Estimates for ideal, clean interfaces

ML-r2SCAN+rVV10 predicts that P4/mmm CuAu(110) on I41/amd YPO4(100) (remark: this method failed a lab check: work of separation) has a work per unit area to separate the interface into two free surfaces of 0.72 J/m^2.